Estimates, from a fitted model

For each compound: ML-estimated fundamental gap [eV]; ML-estimated thermal conductivity [W/(cm K)]; ML-estimated elastic modulus [gigapascals]
PbCuTeF (P4/nmm) 1.19 0.0090 37.2
Ba3YS6 2.36 0.0106 56
CdSi0.94Zr0.06N2 3.09 0.097 218
NaSn0.85Ge0.15P 1.06 0.0206 50
Pt0.25Se0.75 0.86 0.0292 68
CsTe1.8Se0.2O6 (R-3m) 1.94 0.0189 97
Tl2Cr2Sn2Bi8Te21 0.09 0.0063 44.4
dicobalt trisulfide 0.52 0.077 151
Tb2Ti0.7C0.3N2O2 (P-3m1) 2.37 0.0279 142
Ba2Bi0.02Gd0.98InTe5 1.36 0.0062 41.7
K2Gd2Se8.3S0.7As2 1.67 0.0071 29.8
Rb8Ce2PdCl18 2.38 0.0072 18.2
Cd0.6Zn0.4Cr2Se4 1.23 0.0261 76
Ga1.2Cu0.2Te2.8 0.76 0.0186 45.2
SmNbSeN2 1.19 0.0358 166
Cs2.4K0.6Sb 1.21 0.00425 15.1
MoRe0.01Se1.99 1.43 0.288 81
ScAgS2 2.07 0.0137 71
Rb4SiHg4Mo2S14 2.32 0.0057 26.7
Cs2BeH4 5.17 0.0166 20.2
Ag7.96Cu0.04SnSe6 0.79 0.00261 35.1
CsHoSe2 (R-3m) 3.06 0.0167 59
YSiIO3 5.03 0.0328 82
Cu0.06Bi1.94Te3 0.21 0.0132 46.4
CaBiO2F 3.52 0.0189 75
Cs2Nb2P2S11 2.17 0.0102 26.0
Ba2CoNa2(SeO)2 1.77 0.0133 63
Li5SbS3F1.5I0.5 2.88 0.0104 41.2
K0.5Cs0.5Cl 8.18 0.0138 21.8
Rb2Ni3Bi7Br3O13 2.23 0.0113 54
CaMnOsF 1.12 0.070 123
RbSmCdSe3 2.43 0.0099 39.1